Rough figures, taken from calculations and perturbed at random

approximate hybrid DFT (HSE06) predicts that the complex formed by lanthanum incorporated on the hafnium sublattice and titanium incorporated on the hafnium sublattice (La_Hf–Ti_Hf) in hafnium zirconate (HfZrO4) (Pc) (ordered alloy structure) has a complex binding energy (positive if bound) for La_Hf^- + Ti_Hf^- → (La_Hf–Ti_Hf)^2- of 0.26 eV. approximate hybrid DFT (HSE06) gives B on Si's site next to P on Si's site in 3C-SiC (F-43m) a complex binding energy (positive if bound) for p-type limit, E_F = E_v of 0.32 eV. approximate hybrid DFT (HSE06) predicts that Ge on In's site next to Mg on In's site in bixbyite In2O3 (Ia-3) has a complex binding energy (positive if bound) for neutral defects of 1.88 eV. approximate hybrid DFT (HSE06) predicts that the complex formed by fluorine incorporated on the oxygen sublattice and sulfur incorporated on the oxygen sublattice (F_O–S_O) in monoclinic gallia (remark: the host may rearrange around F_O–S_O(+5); F_O–S_O(+5) may not be converged; S_O(+4) may not be converged; the host may rearrange around S_O(+4)) has a complex binding energy (positive if bound) for F_O^+ + S_O^4+ → (F_O–S_O)^5+ of -1.22 eV. approximate hybrid DFT (HSE06) gives the complex formed by gallium incorporated on the tin sublattice and gallium incorporated on the tin sublattice (Ga_Sn–Ga_Sn) in α-stannous oxide a complex binding energy (positive if bound) for Ga_Sn^- + Ga_Sn^- → (Ga_Sn–Ga_Sn)^2- of 0.03 eV. approximate hybrid DFT (HSE06) gives Ca on Al's site next to Mg on Al's site in alpha-Al2O3 (R-3c) a complex binding energy (positive if bound) for Ca_Al^- + Mg_Al^- → (Ca_Al–Mg_Al)^2- of -0.83 eV. approximate hybrid DFT (HSE06) gives the complex formed by a molybdenum monovacancy and a molybdenum monovacancy (V_Mo–V_Mo) in molybdenite (molybdenum(IV) sulfide) (P63/mmc) (remark: v_Mo–v_Mo can rearrange into a lower defect) a complex binding energy (positive if bound) for E_F = E_v + E_g/2 of 2.25 eV. approximate hybrid DFT (HSE06) gives the complex formed by nitrogen incorporated on the oxygen sublattice and nitrogen incorporated on the oxygen sublattice (N_O–N_O) in zircon-type ZrSiO4 (remark: the host may rearrange around N_O–N_O(+3)) a complex binding energy (positive if bound) for N_O^+ + N_O^2+ → (N_O–N_O)^3+ of 3.47 eV.